| formula | symmetry | theory | remark | result |
|---|---|---|---|---|
| amorphous Sb47Ge24Al17W12 oxide | - | ML-r²SCAN+rVV10 | a learned potential made the glass | elastic modulus 69 GPa |
| BiGa<sub>6</sub>SbO<sub>12</sub> | R-3, No. 148 | ML-r²SCAN | - | electron effective mass 1.42 m0 |
| KZnAs | P321 | ML-HSE06 | - | high-frequency dielectric constant ε<sub>∞</sub> 7.49 |
| monolayer SnSe2 on 1T-TaS2 | - | ML-r²SCAN+rVV10 with HSE06 band edges | this method failed a lab check | n-SBH 0.29 eV |